crystal; symmetry; case; method; remark; result
orthorhombic BiInO3; Pcca; (012) surface; an ML model of the study of adsorption in HSE06 (starting from r2SCAN+rVV10's structures); -; adsorption energy of CO by HSE06 -0.21 eV
hexagonal VOs7; P-6m2; -; ML-DFT-r2SCAN; -; shear modulus 240 GPa
tetragonal Y4CBi2; I4/mmm; (001) surface; ML-DFT-r2SCAN; -; work function 2.72 eV
orthorhombic La2TiO5; Cmc21; -; ML-DFT-HSE06; -; estimated band gap 5.11 eV
monoclinic In2Cr2O7; C2/m; -; ML-r2SCAN+U; without LO-TO splitting; highest zone-center phonon frequency 881 cm-1
orthorhombic SrNiF4; Cmc21; Sr vacancy hopping, ion charge: 2, path: the easiest; ML-HSE06 on a learned potential's paths; -; migration barrier 1.53 eV
trigonal Ca10HfTa4Al4Au; P3m1; -; ML-DFT-r2SCAN; -; plasma frequency 1.98 eV
triclinic LiFeAsO3; P1; -; ML-r2SCAN+U; -; shear modulus 22.3 GPa
1L arsenene in contact with HfSiS; -; -; ML-r2SCAN+rVV10; -; unrelaxed work of separation 0.27 J/m²
monoclinic FrCsCa2La2H12; C2; -; ML-DFT-r2SCAN; -; mean electron effective mass 1.11 m_e
1L SnS in contact with PdBi2; -; -; ML-r2SCAN+rVV10 with HSE06 band edges; this method failed a lab check; electron barrier 0.79 eV
amorphous P0.8Tb0.2O2.3 on monolayer WSe2; -; -; ML-r2SCAN with hybrid band edges; "a learned potential made the glass; this method failed a lab check; 4f levels left out"; electron barrier 2.34 eV
trigonal Ag2F(10-10) on top of monoclinic NbSb2(20-1); -; -; ML-r2SCAN+rVV10; this method failed a lab check; work of separation 1.46 J/m²
Ag(111) on WB(112) (α-MoB structure); -; -; ML-r2SCAN+rVV10; this method failed a lab check; work of separation 2.37 J/m²
monoclinic Ag2Ga2TeS3; C2; -; ML-DFT-r2SCAN; -; electronic permittivity by r2SCAN 7.13
orthorhombic Ba3Ni6Sb4As2; Immm; (011) surface; ML-RPBE; -; adsorption energy of H by RPBE 0.08 eV
triclinic LiCdAgPdBr6F6; P-1; (103) surface, from the bulk band edges; ML-DFT-r2SCAN; -; ionization energy 7.01 eV
hexagonal MoTe2(0001) covered by MAX-phase Zr2InN(0001); -; -; ML-r2SCAN+rVV10 with HSE06 band edges; this method failed a lab check; electron barrier 0.40 eV
In4SiS4; Pa-3; (111) surface, from the bulk band edges; ML-DFT-HSE06; -; ionization energy 6.63 eV
LaSi2 deposited on Cd2SeTe(110); -; -; ML-DFT-r2SCAN; -; interface energy -0.69 J/m²
trigonal AgPdGa2S4; P-3m1; -; ML-DFT-r2SCAN; -; estimated band gap 0.00 eV
orthorhombic Sr4Ga3Ge; Pmm2; -; ML-DFT-r2SCAN; -; estimated band gap 0.00 eV
Ni5Ga3 deposited on AlGaAs2(110); -; -; ML-DFT-r2SCAN; -; interface energy 1.05 J/m²
rhombohedral Mg9Ni16O32; R3; (0001) surface, from the bulk band edges; ML-DFT-HSE06; -; ionization energy 6.19 eV